Estimates, from a fitted model

Columns: ML-estimated band gap [electron-volts]; ML-estimated atomic volume [Å³]; ML-estimated low-frequency dielectric constant; ML-estimated Young modulus [gigapascals]; ML-estimated formation enthalpy [eV/atom]
Cd0.85Cs2H4O2Si2Zn0.15: 3.6 19.51 7.5 27.2 -0.90
Be0.85Mg0.15Te: 2.9 23.7 8.3 81 -0.53
P5Se14Sn4Y: 1.6 25.9 21.1 32.9 -0.45
Ga1.83Mg0.17O3: 5.1 10.50 11.4 211 -2.33
Ba0.61Na0.528Li0.072Ti0.4Nb0.39O3: 3.4 13.50 37.8 145 -3.00
CuGa0.8Al0.2S2: 2.6 18.71 8.8 95 -0.79
La2BaIrO6 [P21/c]: 0.64 14.94 21.3 119 -2.80
Co0.04Ir1.96Sn3Se3: 0.43 22.3 23.0 140 -0.54